Estimated by a model fitted to DFT

cubic TaN(100) with a CuAu-type NbIr(101) overlayer was studied in estimated r2SCAN+rVV10, where its work of interfacial separation equals 3.45 J/m2.
Within estimated r2SCAN+rVV10, B3 AlSb(110) with a cubic CsPbBr₃(110) overlayer is found to have a work of interfacial separation of 0.48 J/m2.
Within estimated r2SCAN+rVV10, face-centered cubic Pt(111) with an α-Ti₂Se(100) overlayer is found to have a work of interfacial separation of 4.56 J/m2.
full-Heusler Co₂MnAl(100) with a tetragonal FePt(100) overlayer was studied in estimated r2SCAN+rVV10, where its work of interfacial separation equals 5.22 J/m2.
Within estimated r2SCAN+rVV10, tetragonal AlGaAs₂(100) [zincblende (110)] with a cubic Y₂Ti₂O₇(110) overlayer is found to have a work of interfacial separation of 0.82 J/m2.
Within estimated r2SCAN+rVV10, Fm-3m Pt(110) on I4/mcm Ta2B(211) is found to have a work of interfacial separation of 5.72 J/m2.
Fm-3m NaF(100) on P-3m1 ZrSe2(0001) was studied in estimated r2SCAN+rVV10, where its work of interfacial separation equals 0.23 J/m2.
TiSi₂(111) (Fddd) with a face-centered cubic Al(111) overlayer was studied in estimated r2SCAN+rVV10, where its work of interfacial separation equals 1.7 J/m2.
monoclinic Ni₃Sn₄(201̄) with a TiSi₂(021) (Cmcm) overlayer was studied in estimated r2SCAN+rVV10, where its work of interfacial separation equals 2.67 J/m2.
CrSi2-type NbGe₂(101̄0) with a face-centered cubic Pt(111) overlayer was studied in estimated r2SCAN+rVV10, where its work of interfacial separation equals 3.91 J/m2.
Within estimated r2SCAN+rVV10, rutile-type IrO₂(101) with a body-centered cubic Na(110) overlayer is found to have a work of interfacial separation of 2.27 J/m2.
cubic VH₂(111) with a MgCu2-type HfMo₂(111) overlayer was studied in estimated r2SCAN+rVV10, where its work of interfacial separation equals 4.38 J/m2.
Within estimated r2SCAN+rVV10, chalcopyrite MgGeAs₂(110) with a tetragonal BaTiO₃(110) overlayer is found to have a work of interfacial separation of 1.26 J/m2.
P4/mbm V3B2(201) on P-43m Cu3TaSe4(110) was studied in estimated r2SCAN+rVV10 (remark: this method failed a lab check: work of separation), where its work of interfacial separation equals 2.06 J/m2.
Within estimated r2SCAN+rVV10, MgCu2-type YNi₂(100) with a trigonal Ta₂C(0001) overlayer is found to have a work of interfacial separation of 4.12 J/m2.
Within estimated r2SCAN+rVV10, Fm-3m NbN(100) on I4/mmm Sr2ZnN2(001) (remark: this method failed a lab check: work of separation) is found to have a work of interfacial separation of 1.03 J/m2.
R-3m PtCoO2(01-12) on Fm-3m Pt(111) was studied in estimated r2SCAN+rVV10, where its work of interfacial separation equals 2.51 J/m2.
P63/mmc Dy(10-10) on Cmcm NiB(010) was studied in estimated r2SCAN+rVV10, where its work of interfacial separation equals 3.27 J/m2.
Within estimated r2SCAN+rVV10, Fm-3m Ag(111) on P42/mnm RuO2(100) is found to have a work of interfacial separation of 1.27 J/m2.
Within estimated r2SCAN+rVV10, orthorhombic Sr₃P₄(100) with a tetragonal Mo₃B₂(201) overlayer (remark: this method failed a lab check: work of separation) is found to have a work of interfacial separation of 2.34 J/m2.
tetragonal TiAl₃(112) with a monoclinic Ta₆S(101̄) overlayer was studied in estimated r2SCAN+rVV10, where its work of interfacial separation equals 3.21 J/m2.
P6322 Ni3N(0001) on P4/nmm Ta2Se(001) was studied in estimated r2SCAN+rVV10, where its work of interfacial separation equals 1.57 J/m2.
Within estimated r2SCAN+rVV10, orthorhombic Sb₂S₃(100) with a matlockite-type CaHBr(001) overlayer is found to have a work of interfacial separation of 0.19 J/m2.
cubic ZrRu(100) with a hexagonal Sc₅Si₃(0001) overlayer was studied in estimated r2SCAN+rVV10, where its work of interfacial separation equals 4.15 J/m2.